These calculated values have been blurred a little, so none is exact.

The approximate HSE06 hybrid DFT value of the (2+/1+) defect level below the bottom of the conduction band for Mg on C's site next to interstitial C in C (Fd-3m) (remark: Mg_C–C_i(+2) has rearranged away from the named sites; Mg_C–C_i(+1) has rearranged away from the named sites) is about 3.1 eV.
Method: approximate r2SCAN meta-GGA; property: Gibbs free energy of grain boundary segregation; structure: mercury in ruthenium at 600 K; value: -0.8 eV.
For V_Zr-mediated Sn_Zr diffusion in ZrN (Fm-3m, No. 225, rock-salt), we find the approximate r2SCAN meta-GGA energy of the highest-lying transition state in which the impurity atom moves to be about 1.8 eV.
What does approximate HSE06 hybrid DFT give for the association energy (N_C[1+] + V_Si[1−] + e⁻ → (N_C–V_Si)[1−], > 0 is attractive) of a nitrogen–vacancy defect pair (N_C–V_Si) in 3C-SiC (remark: v_Si can rearrange into a lower defect)? about 2.62 eV.
For Sb on Si's site next to interstitial F in zinc-blende SiGe (F-43m, an ordered alloy) (remark: F_i can rearrange into a lower defect), approximate HSE06 hybrid DFT gives the association energy (neutral defects, > 0 is attractive) as about 1.4 eV.
The approximate HSE06 hybrid DFT functional places the metastable (1+/0) defect level below the bottom of the conduction band for a lanthanum–hydrogen defect pair (La_Ca–H_i) in fluorite CaF2 at about 4.37 eV.
